crystal  symmetry  theory  result
In<sub>x</sub>Ga<sub>1−x</sub>As (x = 0.8125)/CdS<sub>1−x</sub>Te<sub>x</sub> (x = 0.3125) heterostructure (substrate: InP(001))  -  ML-HSE06 + SOC  estimated E<sub>g</sub>(CdS<sub>0.6875</sub>Te<sub>0.3125</sub>) 1.3 eV
Ag<sub>4</sub>Au<sub>3</sub>Ni  R3  ML-r²SCAN  rms electron group velocity at E<sub>F</sub> 7.5 ×10⁵ m/s
CaF<sub>9</sub>Mn<sub>3</sub>  P2<sub>1</sub>/m  ML-r2SCAN+U  estimated ∂E<sub>g</sub>/∂(ln V) 1.6 eV
MgMn2FeSnF12  P1  ML-r2SCAN+U and HSE06  optical refractive index 1.47
CoFeMg<sub>2</sub>O<sub>24</sub>Si<sub>8</sub>Sr<sub>4</sub>  C2  ML-r2SCAN+U shifted to the HSE06 gap  589 nm absorption coefficient due to k-conserving transitions 0 per μm
AuEuInSb  C2/m  ML-r²SCAN  density of states at the Fermi energy 0.31 per eV per atom
Bi<sub>2</sub>OP<sub>2</sub>Sr<sub>2</sub>Ti<sub>2</sub>  I4/mmm  ML-r²SCAN  c<sub>v</sub> at 298 K 0.27 J/g·K
Ge<sub>17</sub>Ru<sub>3</sub>  Im-3  ML-r²SCAN  Debye temperature (Θ<sub>D</sub>) 339 K